# Approximate values from a learned model for real and hypothetical materials

With ML-DFT-r2SCAN, we obtain for BaAc2ZnO5 in I4/mcm a r2SCAN electronic dielectric constant of 4.31.

Calculations on Cs2Sn(OH)6 in R-3 with ML-DFT-HSE06 yield an ε_inf of 2.59.